hexagonal intermetallic Ca₂Mg₆In₃ (space group No. 189) / ML-DFT-r2SCAN / energy width ΔE of the hyperbolic window: 0.000 eV